Machine-learning estimates, not calculations

polar orthorhombic HfO2, boron replacing a hafnium atom next to substitutional fluorine on the oxygen sublattice | ML-HSE06 (remark: shallow levels aren't counted) | transition level for +2/+1 relative to the VBM 0.68 eV